Machine-learning estimates, not calculations

## tetragonal ZnSnSb2(100) covered by orthorhombic TaB(010)
surrogate r2SCAN+rVV10 results
remark: this method failed a lab check: work of separation
work per unit area to separate the interface into two free surfaces: 2.9 J m⁻²

## P4/mmm TiAl(101) on P3121 Se(10-10)
surrogate r2SCAN+rVV10 results
remark: this method failed a lab check: work of separation
work per unit area to separate the interface into two free surfaces: 3.04 J m⁻²

## trigonal Co2AlSi2(01-11) covered by cubic PrPt2(100)
surrogate r2SCAN+rVV10 results
work per unit area to separate the interface into two free surfaces: 3.15 J m⁻²

## Fm-3m NbN(100) on Cmcm ScGe(111)
surrogate r2SCAN+rVV10 results
work per unit area to separate the interface into two free surfaces: 1.43 J m⁻²